Calculated results with some random noise added

approximate HSE06 predicts that the first-neighbour pair formed by Ti at a site normally held by Hf and the Sr_Hf substitutional defect in o-HfO2 (Pca21) has a defect-pair binding energy for Sr_Hf(-2) + Ti_Hf(-1) → Sr_Hf–Ti_Hf(-3) of -0.47 eV.

approximate HSE06 predicts that a nearest-neighbor pair of an oxygen vacancy and calcium on the zirconium site in baddeleyite (ZrO2) (remark: the host may rearrange around Ca_Zr–v_O(+2); a lower state of Ca_Zr–v_O(+2) may be missing; the host may rearrange around Ca_Zr(0)) has an energy lowering upon pairing, Ca_Zr(0) + v_O(+2) → Ca_Zr–v_O(+2) of 1.16 eV.

approximate r2SCAN gives Te_Si + V_Si complex with charge +1 in SiC (P63mc) (4H, unpaired electrons: 1) a migration enthalpy (within the (0 0 1) plane) of 5.65 eV.

approximate HSE06 predicts that a Ge_Al substitution next to Si replacing an Al atom in α-Al2O3 (R-3c) has a charge transition level (0/-2) below the conduction band minimum of 1.88 eV.

approximate HSE06 gives C at a site normally held by Ga with Si on the Ga sublattice as its nearest neighbour in wurtzite GaN an equilibrium binding energy at the valence band's top of -0.2 eV.

approximate HSE06 gives a nearest-neighbor pair of a V_C vacancy and a S_C substitution in diamond (C) a -1/-2 level relative to the VBM of 4.58 eV.

approximate HSE06 predicts that the first-neighbour pair formed by In at a site normally held by Ga and an empty Ga lattice site in β-Ga2O3 (remark: In_Ga–v_Ga can rearrange into a lower defect; the host may rearrange around v_Ga(-2); v_Ga can rearrange into a lower defect) has an association energy for In_Ga(0) + v_Ga(-2) → In_Ga–v_Ga(-2) of 0.14 eV.